Approximate values: calculated results with some random noise added.

What does approximate r2SCAN+rVV10 with HSE06 band edges give for the hole barrier from the lower sheet into the upper of the GaSe/PtO2 vdW heterojunction (remark: this method failed a lab check: barrier for holes)? -2.04 eV.
[approximate r2SCAN+rVV10] The work of separation for Rh(111) on LaScO3(010) (remark: this method failed a lab check: a work of adhesion's change between two substrates) is about 1.5 J/m².
The value we adopt for the approximate r2SCAN+rVV10 unrelaxed work of separation of ML ZrS2/Pt(111) is 1.12 J/m².
If you need the hole barrier from the lower sheet into the upper for PbI2 on phosphorene (remark: this method failed a lab check: barrier for holes), approximate r2SCAN+rVV10 with HSE06 band edges gives 1.47 eV.
For the segregation energy from the bulk for Se_Ge in the amorphous layer of the a-Ti0.50(Si,Ge)0.50/Si0.5Ge0.5 contact (sample 2, site 1, neighbors: 3 Ti + 3 Ge), the approximate r2SCAN (VASP, relaxed) value is about -2.5 eV.
Next is Na diffusing interstitially in zircon-type ZrSiO4 (+1 charge state), where approximate r2SCAN puts the upper bound on the migration barrier (in all three dimensions) at about 2.00 eV.
Approximate r2SCAN predicts the segregation energy per defect for the Co Σ9(221) GB with two C interstitials (sites 1 and 3) to be -0.8 eV.
The approximate r2SCAN+rVV10 number for the unrelaxed work of separation of ML phosphorene/TaN(110) (remark: the sheet didn't stay whole) is about 2.40 J/m².
